Compound & Symmetry & System & Method & Remark & Result \\
\hline
ZnBaSb2O5 & C2/c & - & ML-HSE06 & - & electronic contribution to the dielectric constant 3.84 \\
Mn19Ge12 & P-1 & - & ML-r2SCAN & - & estimated band-gap energy 0.00 eV \\
WCaBa2O6 & P4/nmm & - & ML-r2SCAN & - & conduction-band effective mass 0.84 m0 \\
GdMnO4 & I41/amd & Mn vacancy & ML-DD-RSH-CAM & further charges may be stable & (1+/0) CTL above the VBM 2.56 eV \\
Mg2Ca4Li6SiGe2N10 & C2/m & V_N & ML-r²SCAN with HSE06 band edges & further charges may be stable & (1+/0) CTL above the VBM 3.23 eV \\
NpCaSr2N4 & Fmm2 & - & ML-r2SCAN & without LO-TO splitting & highest phonon wavenumber at q = 0 (without LO–TO splitting) 627 cm⁻¹ \\
Y4LaGeO8 & P-31m & Cl_O & ML-r²SCAN with HSE06 band edges & further charges may be stable & (1+/0) CTL above the VBM 1.23 eV \\
TiGa4O8 & C2/m & - & ML-r²SCANh & - & static k value 26.6 \\
(121)-oriented MnZnO3 surface & Pnma & - & ML-r²SCAN+U & - & ionization potential 6.83 eV \\
orthorhombic Bi2MoO6(120) covered by trigonal CaMg2Sb2(0001) & - & - & ML-r²SCAN+rVV10 with HSE06 band edges & - & valence band step from Bi2MoO6 to CaMg2Sb2 3.07 eV \\
a-Sr–Sb–Te–Se (14 at.% Sr, 30 at.% Sb, 33 at.% Te and 23 at.% Se) & - & - & ML-r²SCAN+rVV10 & a learned potential made the glass & material density 5.42 g/cc \\
SiGe2Pb2WF16 & P-6m2 & - & ML-r²SCAN+rVV10 & - & incompressibility 38.3 GPa \\
a-ZnAlInGaOx (Zn:Al:In:Ga = 39:27:22:12) & - & - & ML-r²SCAN+rVV10 & a learned potential made the glass & E 106 GPa \\
Pd2Rh3Mn & P4/mmm & - & ML-r2SCAN & - & shear modulus μ 91 GPa \\
RuAl3O6 & R3 & - & ML-r2SCAN & - & enthalpy of formation -2.63 eV per atom \\
β-Al1.25Ga0.75O3/β-Al1.5In0.5O3 on β-Ga2O3(001) & - & - & an ML model of a dielectric-dependent hybrid + spin-orbit coupling & this method failed a lab check & valence band step from β-Al1.5In0.5O3 to β-Al1.25Ga0.75O3 0.05 eV \\
GaAuC6N10 & R3m & - & ML-r2SCAN & without LO-TO splitting & highest phonon wavenumber at q = 0 (without LO–TO splitting) 2513 cm⁻¹ \\
6H SiC(0001)B covered by hexagonal AcCl3(11-20) & - & - & ML-r²SCAN+rVV10 with HSE06 band edges & - & valence band step from SiC to AcCl3 -2.66 eV \\
Pt9Fe2V & P4/mmm & - & ML-r2SCAN & - & incompressibility 250 GPa \\
Al3Sr3Si2SbO14 & R3m & As_Si, growth conditions most conducive to defect formation & ML-r²SCAN with HSE06 band edges & further charges may be stable & defect formation energy at mid-gap 0.63 eV \\
BaSi2O2N2 & Pbcn & S_N & ML-HSE06 & further charges may be stable & (1+/0) CTL above the VBM 4.18 eV \\
CoAl contact on InGaAs2(110) & - & - & ML-r2SCAN & - & interfacial energy 1.41 J m⁻² \\
Ca31AuN48 & Cm & - & ML-HSE06 & - & estimated band-gap energy 0.41 eV \\
(211)-oriented Rh13Ru3Ni3Ba4 surface & I-43d & - & ML-RPBE & - & adsorption energy of atomic nitrogen at the GGA-RPBE level -0.83 eV \\